A fitted model's guesses for possibly hypothetical materials:

Compound & Theory & Remark & Hole barrier from the first layer into the second [eV] \\
\hline
InP0.9375Sb0.0625/Al0.375Ga0.625As0.625Sb0.375 on GaAs(001) & ML-HSE06+SOC & this method failed a lab check & -0.42 \\